Estimated by a model fitted to DFT

[ML-HSE06 hybrid DFT] cubic AsGa, defect pair of a Sn atom occupying a Ga lattice site and interstitial Li (Sn_Ga–Liᵢ): complex binding energy (positive if bound) for neutral pair from neutral constituents = -0.05 eV
[ML-HSE06 hybrid DFT] monoclinic O₂Zr, defect pair of a C atom occupying a Zr lattice site and a Mg atom occupying a Zr lattice site (C_Zr–Mg_Zr): complex binding energy (positive if bound) for (C_Zr-Mg_Zr)⁻² from C_Zr⁰ + Mg_Zr⁻² = 0.62 eV
[ML-estimated HSE06 hybrid DFT] alpha-quartz SiO2 (P3221), Cu on Si's site next to S on O's site: complex binding energy (positive if bound) for (Cu_Si-S_O)⁺³ from Cu_Si⁺¹ + S_O⁺² = 6.99 eV
[surrogate HSE06 hybrid DFT] hexagonal La2O3 (P-3m1), Ca on La's site next to Si on La's site: complex binding energy (positive if bound) for neutral pair from neutral constituents = 4.43 eV
[surrogate HSE06 hybrid DFT] MgO (Fm-3m), F on O's site next to interstitial Li: complex binding energy (positive if bound) for (F_O-Liᵢ)⁺² from F_O⁺¹ + Liᵢ⁺¹ = -0.48 eV
[ML-predicted HSE06 hybrid DFT] α-Al₂O₃, defect pair of a Zr atom occupying an Al lattice site and interstitial Na (Zr_Al–Naᵢ): complex binding energy (positive if bound) for (Zr_Al-Naᵢ)⁻¹ from Zr_Al⁻¹ + Naᵢ⁰ = 1.8 eV
[ML-predicted HSE06 hybrid DFT] 2H-MoS2 (P63/mmc), Hf on Mo's site next to a vacancy of S: complex binding energy (positive if bound) for Fermi energy at mid-gap = 0.32 eV
[surrogate HSE06 hybrid DFT] cubic In₂O₃, defect pair of a Ge atom occupying an In lattice site and interstitial Fe (Ge_In–Feᵢ): complex binding energy (positive if bound) for (Ge_In-Feᵢ)⁺³ from Ge_In⁺¹ + Feᵢ⁺² = -0.32 eV
[ML-predicted HSE06 hybrid DFT] 3C-GaP, defect pair of a Be atom occupying a Ga lattice site and a S atom occupying a P lattice site (Be_Ga–S_P): complex binding energy (positive if bound) for neutral pair from neutral constituents = 2.86 eV
[surrogate HSE06 hybrid DFT] beta-Ga2O3 (C2/m), vacancy of Ga next to interstitial Cu: complex binding energy (positive if bound) for (V_Ga-Cuᵢ)⁰ from V_Ga⁻¹ + Cuᵢ⁺¹ = 3.69 eV
[estimated HSE06 hybrid DFT] rutile O₂Sn (P4₂/mnm), defect pair of a Cd atom occupying a Sn lattice site and a Hf atom occupying a Sn lattice site (Cd_Sn–Hf_Sn): complex binding energy (positive if bound) for (Cd_Sn-Hf_Sn)⁻² from Cd_Sn⁻² + Hf_Sn⁰ = 0.3 eV
[ML-predicted HSE06 hybrid DFT] wurtzite AlN, defect pair of a Li atom occupying an Al lattice site and interstitial N (Li_Al–Nᵢ): complex binding energy (positive if bound) for Fermi energy at mid-gap = 1.74 eV